Within ML-r2SCAN, RhMnTi2 (#123) is found to have an estimated energy band gap of 0.00 eV.
Sn2GeAs4 (#194) was studied in ML-HSE06, where its estimated energy band gap equals 0.00 eV.
amorphous Al37Si25Se38 was studied in ML-r2SCAN+rVV10 (remark: a learned potential made the glass), where its E equals 59 GPa.
the Pd(001)/ThO2(110) interface was studied in ML-r2SCAN+rVV10 with HSE06 band edges, where its n-type Schottky barrier height equals 3.66 eV.
Within ML-r2SCAN with HSE06 band edges, Lu vacancy in GdLu7O12 (I212121) (in the growth that favours it most) (remark: further charges may be stable) is found to have a defect formation energy E^f for a mid-gap Fermi level of 2.23 eV.
amorphous germanium-arsenic-tellurium (16 at.% Ge, 13 at.% As and 71 at.% Te) was studied in ML-r2SCAN+rVV10 (remark: a learned potential made the glass), where its formation energy per atom (E_form) equals 0.09 eV atom⁻¹.
Within ML-HSE06, GdCuBiO3 (P-6m2) is found to have an estimated energy band gap of 0.00 eV.
Within ML-r2SCAN+rVV10 with HSE06 band edges, the Hf(0001)/single-layer HfS2 junction (remark: this method failed a lab check) is found to have an n-type Schottky barrier height of 0.43 eV.